# Output of a DFT surrogate for possibly hypothetical materials

ML-r²SCAN+rVV10 gives double-layer FeCu₂I₆ (remark: this method failed a lab check) a separation work of 0.250 J m-2. ML-r²SCAN+rVV10 with HSE06 band edges predicts that monolayer MoS2 on IrTe2 (remark: this method failed a lab check) has an electron barrier height of 0.79 eV. ML-r²SCAN with HSE06 band edges gives Y₅Si₃ on ZnS(110) (remark: this method failed a lab check) an electron barrier height of 0.84 eV. ML-r²SCAN predicts that an orthorhombic Hf2 Rh5 Sb1(111) slab (#55) has a surface energy σ of 2.04 J m-2. ML-r²SCAN gives amorphous Al46Si41Mn13 oxynitride with 21% N (remark: a learned potential made the glass) a predicted energy gap including band tails of 2.89 eV. ML-r²SCAN predicts that an orthorhombic Cd1 In1 Sb1 Te1(120) slab (#31) has a r²SCAN adsorption energy of O of 1.24 eV. ML-r²SCAN gives the (0001) surface of Na2Pt3Sb (R-3m) a surface energy σ of 0.76 J m-2. ML-r²SCAN+U predicts that triclinic As1 Bi2 Cu4 O12 V1 (#2) (remark: without LO-TO splitting) has a top zone-centre optical mode of 832 1/cm. ML-r²SCAN+rVV10 gives an orthorhombic Al3 Se5 Tl1(011) slab (#24) a surface energy σ of 0.48 J m-2. ML-r²SCAN predicts that rhombohedral ordered Sr₀.₅Ca₀.₅HgO₂ (#166) has a CBM effective mass of 0.64 m0. ML-r²SCAN+rVV10 gives double-layer HfZrS₆ (remark: this method failed a lab check) a separation work of 0.325 J m-2. ML-r²SCAN gives crystalline MoZrC2 on amorphous ZrO2 (remark: a learned potential made the glass) an unrelaxed W_sep of 1.95 J m-2. ML-r²SCAN+rVV10 with HSE06 band edges gives MAX-phase Ti₂AlN(0001) on a rhombohedral RhF₃(011̄2) substrate (remark: this method failed a lab check) an electron barrier height of 1.55 eV. ML-r²SCAN gives a neutral Ag vacancy in Ag2GeTe3 (Cc) (Ag-rich) an E_form of 0.27 eV. ML-r²SCAN+U predicts that tetragonal Ba1 O5 Ra2 Ti1 (#130) has a predicted bandgap of 3.11 eV. ML-r²SCAN gives monoclinic Cr1 Mn3 Sc2 (#5) a predicted bandgap of 0.00 eV. ML-HSE06 gives a N antisite on the Zn site in orthorhombic N2 Sr1 Zn2 (#62) (remark: further charges may be stable) a transition level ε(-/0) measured from the VBM of 1.12 eV. ML-r²SCAN predicts that amorphous (Al₂O₃)₀.₅₀₉(Lu₂O₃)₀.₂₇₇(SiO₂)₀.₂₁₄ (remark: a learned potential made the glass) has a zero-frequency dielectric constant of 9.8. ML-r²SCAN gives amorphous Sr₀.₄₆Zr₀.₄₂La₀.₁₂O₁.₀₇₆N₀.₂₆₉ (remark: a learned potential made the glass) a zero-frequency dielectric constant of 18.3. ML-r²SCAN predicts that SmMg3Mn3NO6 (P-1) (at 300 K) has an isotopically pure lattice thermal conductivity of 3.8 W/(m K). ML-HSE06 gives monoclinic Ac1 Sb1 Se1 (#14) a predicted bandgap of 0.22 eV. ML-r²SCAN gives orthorhombic Ge4 Rh3 Sc2 (#64) a ħω_p of 2.98 eV. ML-r²SCAN+rVV10 with HSE06 band edges gives bcc Cr(110) on an orthorhombic Sr₂In₂O₅(100) substrate, fit 2 (remark: this method failed a lab check) an electron barrier height of 0.38 eV. ML-r²SCAN predicts that a monoclinic Al4 Ni2 Tb3(110) slab (#12) has a WF of 3.22 eV. ML-r²SCAN gives a monoclinic Al5 P3 S3(331̄) slab (#8) a surface energy σ of 0.84 J m-2. ML-r²SCAN+rVV10 with HSE06 band edges gives single-layer MoTe₂/PdBi₂ (remark: this method failed a lab check) an electron barrier height of 0.37 eV. ML-r²SCAN gives an orthorhombic Fe1 Mn1 Si5(041) slab (#65) a surface energy σ of 1.65 J m-2. ML-r²SCAN+rVV10 gives Sr5Rh (R3) a predicted bandgap of 0.00 eV. ML-r²SCAN with HSE06 band edges gives N on O's site in Lu2O3 (Ia-3) (in the growth that favours it most) (remark: further charges may be stable) a defect formation energy at mid-gap of 1.77 eV. ML-HSE06 predicts that amorphous Si74Al17Ti9 oxynitride with 18% N (remark: a learned potential made the glass) has a predicted energy gap including band tails of 3.54 eV. ML-r²SCAN gives cubic Ba4 O12 Rb1 Sb3 (#229) (remark: without LO-TO splitting) a top zone-centre optical mode of 755 1/cm. ML-r²SCAN+rVV10 gives monoclinic Na₄AlH₄C₄Br₆ (#15) a CBM effective mass of 3.2 m0.